{"formula": "LiRuZn4", "sg": "I4/mcm", "xc": "ML-r2SCAN", "ρ0 × λ [×10⁻¹⁶ Ω m²]": 13.8}
{"formula": "Zn3Tl2S6", "sg": "P3m1", "xc": "ML-r²SCAN+rVV10 and r²SCAN", "binding energy of the hole polaron [meV]": 36}
{"formula": "YLa2Au3", "sg": "Cmmm", "xc": "ML-r2SCAN", "localized surface plasmon resonance quality factor −ε1/ε2 at 633 nm": 0.39}
{"formula": "NaFeSnS4", "sg": "Pm", "xc": "ML-r2SCAN", "CB1–CB2 separation within the CBM spin channel [eV]": 0.06}
{"formula": "Zr3Mn2Al3Ni14Pt2", "sg": "P-6m2", "xc": "ML-r2SCAN", "volumetric mass density [g/cc]": 9.04}
{"formula": "Zr10Fe3Co3Au4", "sg": "Pbam", "xc": "ML-r2SCAN", "lowest volume plasmon energy Ep [eV]": 14.3}
{"formula": "Fm-3m ErSb(100) on F-43m BAs(110)", "xc": "ML-r²SCAN+rVV10", "interfacial dipole energy [eV]": -0.84}
{"formula": "V2GaCoF12", "sg": "P2_1/c", "xc": "ML-r²SCAN+U shifted to the HSE06 gap", "theoretical maximum power conversion efficiency of a 0.5 μm thick solar cell from direct absorption [%]": 1.7}
{"formula": "BaHf(PO4)2", "sg": "C2/m", "xc": "ML-r2SCAN", "stiffness matrix element C66 [GPa]": 36.5}
{"formula": "CaZnNi6Sb6Se", "sg": "P2_1/c", "xc": "ML-r²SCAN+rVV10", "remark": "probably metallic, and in good metals electrons carry most of the heat", "minimal lattice thermal conductivity (k_min) [W/m·K]": 0.738}
{"formula": "SbTlTe3", "sg": "Pnma", "xc": "ML-HSE06", "estimated E_gap with SO coupling [eV]": 0.40}
{"formula": "SrGe2O5", "sg": "C2/c", "xc": "ML-r2SCAN", "electron density-of-states effective mass [m0]": 0.33}